Estimates, from a fitted model

Columns: ML-estimated incompressibility [GPa]; ML-estimated formation enthalpy [eV/atom]
ZrGe is 130 -0.92
La3Ho4Ag3Se6S6 is 62 -1.85
BaSr3Mg6Si5 is 46.2 -0.42
HoSI is 24.6 -2.06
NaCaMg2Cl7 is 27.6 -2.33
ErSiPd (P-62m, no. 189) is 125 -1.04
CsEuCo4As4 is 46.5 -0.55
Ca3As4O13 is 102 -2.21
Ca0.85Sr0.15Co2O4 is 199 -1.93
CrPb5S8 is 35.5 -0.50
Pr0.92Al8.4Ni4Sb3.6 (Im-3, no. 204) is 98 -0.48
Gd0.12Nb2.88In0.539Te4 is 74 -0.57
Mg0.94Mn0.06O2H2 (P-3m1, no. 164) is 41.9 -1.88
RbEu2MgH7 is 28.5 -0.54
SrCa3Fe8As8 is 65 -0.61
Sr2ZnAs2 is 48.4 -1.05